Estimates, from a fitted model

For each compound: ML-estimated refractive index; ML-estimated Debye temperature [kelvins]; ML-estimated band-gap energy [electron volts]; ML-estimated formation energy [eV/atom]
K2Rb2Sb2H6Cl10O3: 1.67 170 3.98 -1.38
Ba2Cd4Ge3As8: 3.66 217 0.72 -0.40
Si2Cl0.06N1.94O: 1.80 821 6.37 -1.86
AlMoH2Cl3O2: 1.72 234 3.88 -1.58
Hf0.1Zr0.9O2: 2.21 556 5.23 -3.82
KCdBr3: 1.82 155 4.05 -1.48
K2Y2P2O9: 1.66 473 7.00 -3.20
ClAg(CN)2: 1.77 168 4.22 0.23